These calculated values have been blurred a little, so none is exact

Within approximate HSE06, the hydrogen-carbon pair (H(i)–C(Al)) in α-Al2O3 (#167) is found to have a binding energy Eb for C(Al) (q = -1) + H(i) (q = +1) -> (C(Al)-H(i)) (q = 0) (isolated defects minus complex) of 3.98 eV.